Estimated by a model fitted to DFT

[estimated HSE06] rutile tin dioxide (space group P4_2/mnm), complex formed by beryllium in an interstitial position and barium replacing tin: binding energy (positive if they attract) (Ba_Sn(0) + Be_i(+2) → Ba_Sn–Be_i(+2)) = 0.78 eV
[ML-estimated HSE06] rock-salt magnesium oxide, complex formed by manganese in an interstitial position and lutetium replacing magnesium: binding energy (positive if they attract) (Lu_Mg(+1) + Mn_i(+3) → Lu_Mg–Mn_i(+4)) = -1.45 eV